Machine-learning estimates, not calculations

According to estimated HSE06, a complex of antimony in place of one silicon atom and a vacancy on the oxygen site in alpha-quartz SiO2 (P3221) (remark: shallow levels aren't counted) has a location of ε(+2/+1) above the valence band edge of 0.61 eV.
According to estimated HSE06, the Ti_Zr-Na_i complex in monoclinic ZrO2 has a binding energy of the complex formed via Ti_Zr(+1) + Na_i(+1) → Ti_Zr–Na_i(+2) of 0.27 eV.
According to ML-estimated r2SCAN, the interstitial N atom in charge state -3 in GeO2 (rutile) has an energy barrier for diffusion (excluding formation) of 1.7 eV.
At the estimated HSE06 level, the nearest-neighbour pair of a single K interstitial and C at an interstitial site in monoclinic Ga2O3 shows a fixed-charge binding energy (q = +1) of 0.4 eV.
At the ML-predicted HSE06 level, Si-site W with an adjacent Si vacancy carrying total charge +2 in SiC (P63mc) (4H) shows a rate-limiting migration barrier of 5.72 eV.
At the ML-predicted HSE06 level, a complex of N occupying one O site and Ta occupying one Ti site at nearest-neighbour separation in anatase TiO2 (I41/amd) shows a stabilization energy of the pair in N_O(+7) + Ta_Ti(+1) → N_O–Ta_Ti(+8) of -0.82 eV.
At the ML-estimated r2SCAN level, vacancy-assisted Sr on Ti sites (with V_Ti) in Ti (hcp) shows a migration energy of 1.15 eV.
At the ML-predicted HSE06 level, one Cu atom in an interstitial position paired with the S_O substitutional defect at nearest-neighbour distance in cubic In2O3 shows a binding energy (positive if they attract) (Fermi level at mid-gap) of -0.12 eV.
According to ML-r2SCAN, mobile interstitial C in charge state +2 in zinc-blende GaAs has a hopping barrier for long-range diffusion of 1.03 eV.
At the surrogate r2SCAN level, Cd_Si bound to a nearest-neighbour Si vacancy in TiSi2 (Fddd) (C54) shows a migration barrier of 1.34 eV.
According to ML-predicted r2SCAN, Ti in interstitial configuration in charge state +3 in HfO2 (Pca21) (polar orthorhombic) has a migration barrier of 2.61 eV.
At the ML-HSE06 level, Ti at a site normally held by La directly beside one Sr atom in place of a host La atom in rhombohedral LaAlO3 shows a fixed-charge binding energy (q = -1) of 0.08 eV.
According to estimated HSE06, the La_Si-Na_i pair in β-Si3N4 has a binding energy at E_F = the valence band's top of 0.11 eV.
According to ML-HSE06, a nearest-neighbor pair of a N interstitial and Cu replacing a Si atom in diamond cubic Si (Fd-3m) has a binding energy (Fermi level at mid-gap) of 1.62 eV.
According to ML-predicted HSE06, a C_Zr substitution next to La on the Zr site in Hf0.5Zr0.5O2 in hafnia's polar orthorhombic form, with Hf and Zr in alternate (001) planes (remark: shallow levels aren't counted) has a +2/+1 level, VBM-referenced of 0.76 eV.
At the estimated HSE06 level, the nearest-neighbour pair of Ga on the Be sublattice and the Cr_i defect in bromellite (BeO) (remark: shallow levels aren't counted) shows a transition level above valence band (+4/+3) of 1.2 eV.
At the surrogate HSE06 level, Zn on W's site next to interstitial F in 2H-WS2 (P63/mmc) shows a binding energy for all-neutral constituents of 0.52 eV.
According to surrogate HSE06, Al on Si's site next to Se on O's site in hafnon (HfSiO4) (remark: shallow levels aren't counted) has a +3/+2 level relative to the VBM of 1.16 eV.
At the ML-estimated HSE06 level, an interstitial Li atom and one Ba atom in place of a host Ge atom side by side in Ge-I (remark: shallow levels aren't counted) shows a transition level above valence band (0/-1) of 0.42 eV.
According to ML-predicted r2SCAN, vanadium diffusing interstitially in YOF (R-3m) (rhombohedral, +2 charge state) has a migration barrier of 2.11 eV.
According to ML-predicted HSE06, the Ga vacancy beside Na in place of one Ga atom in InGaZnO4 (P2/m) (an ordered alloy) (remark: shallow levels aren't counted) has a 0/-1 level, VBM-referenced of 1.22 eV.
At the ML-estimated r2SCAN level, Cu(N) diffusing via V(N) in TaN (WC-type) shows a diffusion barrier of 4.71 eV.
According to ML-estimated HSE06, the 1NN complex of substitutional O on the N site with substitutional Ta on the Al site in wurtzite AlN has a complex binding energy for total charge -2 of 1.78 eV.
According to surrogate HSE06, interstitial F next to interstitial N in rock-salt MgO (remark: shallow levels aren't counted) has a location of ε(-1/-2) above the valence band edge of 3.63 eV.
According to estimated HSE06, a single C atom replacing Ga immediately neighbouring Re substituting for Ga in wurtzite GaN has a fixed-charge binding energy for C_Ga(+1) + Re_Ga(+3) → C_Ga–Re_Ga(+4) of -0.33 eV.
According to estimated r2SCAN, Mo_i, q = +1 in ZnSe (zinc-blende) has a kinetic barrier to long-range diffusion of 0.88 eV.
According to ML-predicted HSE06, a tellurium vacancy next to interstitial carbon in zinc-blende CdTe (remark: shallow levels aren't counted) has a transition level above valence band (+2/0) of 0.9 eV.
According to ML-predicted HSE06, a nearest-neighbor pair of a V_O vacancy and germanium in place of one zirconium atom in ZrSiO4 (I41/amd) (remark: shallow levels aren't counted) has a E(0/-2) − E_VBM of 4.76 eV.
At the surrogate HSE06 level, Hf on B's site next to Ta on B's site in cubic BN shows a binding energy (Fermi level at mid-gap) of -0.49 eV.
At the surrogate HSE06 level, the Pd_C-V_C pair with charge 0 in C (Fd-3m) (diamond-cubic) shows a migration barrier of 8.33 eV.
According to ML-HSE06, the 1NN complex of substitutional Ta on the Zn site with N at an interstitial site in ZnTe (F-43m) (remark: shallow levels aren't counted) has a +1/0 ionization level above the VBM of 0.07 eV.
At the estimated r2SCAN level, substitutional Pd on the Au sublattice diffusing with a Au vacancy in Au (fcc) shows a migration barrier of 0.89 eV.